# Machine-learning estimates

ML-r²SCAN and r²SCAN+rVV10 predicts that RbTaCl6 (C2/c) has an electronic part of the relative permittivity (εel) of 3.3.